Machine-learning estimates, not calculations

Interstitial vanadium diffusion in zincblende cadmium telluride [F-43m] (q = +1) was studied in estimated DFT-r2SCAN, where its migration barrier equals 0.78 eV.
Within surrogate HSE06, the first-neighbour pair formed by Si at a site normally held by Ga and the Ti-on-Ga substitution in α-GaN (remark: shallow levels aren't counted) is found to have a charge transition level (+2/+1) below the conduction band minimum of 0.85 eV.
Interstitial Cu beside substitutional Hf on the Ti sublattice in rutile (TiO2) was studied in estimated HSE06, where its binding energy in the neutral charge state equals 0 eV.
Within ML-predicted HSE06, an O atom at an interstitial site beside a Be atom occupying a Si site in alpha-quartz SiO2 [P3221] is found to have a neutral-state association energy of 2.77 eV.
The nearest-neighbour pair of the Ba_Zr substitutional defect and the W_Zr substitutional defect in monoclinic ZrO2 was studied in ML-predicted HSE06, where its binding energy of the neutral pair equals 4.46 eV.
Within ML-estimated HSE06, the Mo_In-Cu_i pair in bixbyite In2O3 (remark: shallow levels aren't counted) is found to have a position of the +3/+2 level above the VBM of 1.85 eV.
Within ML-predicted HSE06, Ag on Al's site next to interstitial H in 2H-AlN (remark: shallow levels aren't counted) is found to have a E_C − ε(-1/-3) of 0.88 eV.
Within ML-predicted HSE06, the I_O-O_i complex in polar orthorhombic HfO2 (remark: shallow levels aren't counted) is found to have a transition level above valence band (+1/-1) of 2.18 eV.